Output of a DFT surrogate for real and hypothetical materials (not first-principles results):

Calculations on the Bi(0001)/rutile-structured IrO2(100) interface with ML-r2SCAN+rVV10 (remark: this method failed a lab check) yield a work of separation of 1.43 J/m². With ML-r2SCAN+rVV10, we obtain for Ni(111) on NaTaO3(001) (orthorhombic perovskite structure) (remark: this method failed a lab check) a work of separation of 1.18 J/m². Calculations on Ta(110) on Li-ended LiAlO2(101) (γ-LiAlO2 structure) with ML-r2SCAN+rVV10 (remark: this method failed a lab check) yield a work of separation of 1.28 J/m². With ML-r2SCAN+rVV10, we obtain for the Fe(110)/olivine-structured BeAl2O4(100) interface (remark: this method failed a lab check) a work of separation of 1.96 J/m².